1. NiB/InP (110) Schottky contact: ML-r²SCAN with HSE06 band edges (remark: this method failed a lab check) electron barrier height 0.27 eV
2. TaRh3/CdZnTe2 (110) Schottky contact: ML-r²SCAN with HSE06 band edges (remark: this method failed a lab check) electron barrier height 0.57 eV
3. Er/AlN (10-10) Schottky contact: ML-r²SCAN with HSE06 band edges (remark: this method failed a lab check; 4f levels left out) electron barrier height 2.29 eV
4. HfRh/AlAs (110) Schottky contact: ML-r²SCAN with HSE06 band edges (remark: this method failed a lab check) electron barrier height 0.76 eV
5. Ca3Au/GaSb (110) Schottky contact: ML-r²SCAN with HSE06 band edges (remark: this method failed a lab check) electron barrier height 0.23 eV
6. AuPb2/Ge (001) Schottky contact: ML-r²SCAN with HSE06 band edges (remark: this method failed a lab check) electron barrier height 0.67 eV
7. BaSi/ZnTe (001) Schottky contact: ML-r²SCAN with HSE06 band edges (remark: this method failed a lab check) electron barrier height 0.60 eV
8. Y2Au on SiGe(001): ML-r²SCAN with HSE06 band edges (remark: this method failed a lab check) electron barrier height 0.24 eV
9. Y5Ge3/BAs (001) Schottky contact: ML-r²SCAN with HSE06 band edges (remark: this method failed a lab check) electron barrier height 1.05 eV
10. AuSb2/AlN (0001) Schottky contact: ML-r²SCAN with HSE06 band edges (remark: this method failed a lab check) electron barrier height 2.11 eV
11. La3In/GaN (0001) Schottky contact: ML-r²SCAN with HSE06 band edges (remark: this method failed a lab check) electron barrier height 0.63 eV
12. RuGa/ZnS (001) Schottky contact: ML-r²SCAN with HSE06 band edges (remark: this method failed a lab check) electron barrier height 1.44 eV
13. CaGe/diamond (111) Schottky contact: ML-r²SCAN with HSE06 band edges (remark: this method failed a lab check) electron barrier height 3.94 eV
14. VNi2/AlN (0001) Schottky contact: ML-r²SCAN with HSE06 band edges (remark: this method failed a lab check) electron barrier height 2.93 eV
15. PdGa on InAs(001): ML-r²SCAN with HSE06 band edges (remark: this method failed a lab check) electron barrier height -0.31 eV
16. YAu on AlGaN2(000-1): ML-r²SCAN with HSE06 band edges (remark: this method failed a lab check) electron barrier height 1.64 eV
17. ErAs/Si (001) Schottky contact, with Y segregation: ML-r²SCAN with HSE06 band edges (remark: this method failed a lab check; 4f levels left out) electron barrier height 0.31 eV
18. Sr/β-Ga2O3 (001) Schottky contact: ML-r²SCAN with HSE06 band edges (remark: this method failed a lab check) electron barrier height -0.13 eV
19. LaB6/ZnTe (001) Schottky contact: ML-r²SCAN with HSE06 band edges (remark: this method failed a lab check) electron barrier height 1.00 eV
20. PdSn/ZnO (0001) Schottky contact: ML-r²SCAN with HSE06 band edges (remark: this method failed a lab check) electron barrier height -0.10 eV
21. Ni2P/diamond (001) Schottky contact: ML-r²SCAN with HSE06 band edges (remark: this method failed a lab check) electron barrier height 4.56 eV
22. Pd3Sn/InAs (001) Schottky contact: ML-r²SCAN with HSE06 band edges (remark: this method failed a lab check) electron barrier height -0.32 eV
23. RhSi/F-terminated diamond (001) Schottky contact: ML-r²SCAN with HSE06 band edges (remark: this method failed a lab check) electron barrier height 1.62 eV
24. CuS2/Si (111) Schottky contact, with Ge segregation: ML-r²SCAN with HSE06 band edges (remark: this method failed a lab check) electron barrier height 0.32 eV